| Formula | Symmetry | Theory | Remark | Result |
|---|---|---|---|---|
| Na<sub>3</sub>Cr<sub>3</sub>B<sub>3</sub>SbO<sub>9</sub> | C2/m | ML-r2SCAN | - | m<sub>e</sub>* (DOS) 3 m_0 |
| Fe(110)/N-terminated antiperovskite-type Ti<sub>3</sub>AlN(001) | - | ML-r2SCAN+rVV10 | this method failed a lab check | contact angle θ 77 ° |
| ordered Mg<sub>1.5</sub>Hg<sub>0.5</sub>CuF<sub>6</sub> | Pm | ML-r2SCAN shifted to the HSE06 gap | - | optical birefringence at 589 nm 0.05 |
| CdCrPdO6 | P-31c | ML-r2SCAN | - | m<sub>h</sub>* (ab plane) 3 m_0 |